Neural-network predictions for real and hypothetical materials.

Cs$_7$SiAs$_7$S$_{15}$ (P6$_3$22, #182) | ML-r²SCAN+rVV10 | predicted energy gap: 2.1 eV
CuZn(110)/SnO$_2$(101) interface | ML-r²SCAN+rVV10 (remark: this method failed a lab check) | interfacial work of separation: 1.7 J/m²
Hf$_7$Mn$_8$Si$_3$B$_4$ (R$\bar{3}$m, #166), Mn–B antisite pair, charge: 0 | ML-DFT-r2SCAN | total energy change on exchanging the positions of two nearby atoms: 2.0 eV
PaAs(100) [Fm$\bar{3}$m]/ZnSe(110) [F$\bar{4}$3m] interface | ML-r²SCAN+rVV10 with HSE06 band edges (remark: this method failed a lab check) | φ$_{Bn}$: 0.6 eV
RbSbSe$_2$ (R$\bar{3}$m, #166) | ML-r²SCAN+rVV10 | enthalpy of formation: -0.8 eV atom⁻¹
amorphous Si61B21Mg18 oxynitride with 15% N | ML-r²SCAN+rVV10 (remark: a learned potential made the glass) | modulus of elasticity in tension: 81 GPa
Al$_{0.78}$Y$_{0.15}$Ti$_{0.07}$O$_{1.53}$ glass | ML-r²SCAN+rVV10 (remark: a learned potential made the glass) | modulus of elasticity in tension: 143 GPa
LaAsTe(001) [Pnma]/Bi$_2$Al$_4$O$_9$(001) [Pbam] heterojunction | ML-r²SCAN+rVV10 with HSE06 band edges | band offset VBM(LaAsTe) − VBM(Bi$_2$Al$_4$O$_9$): 2.8 eV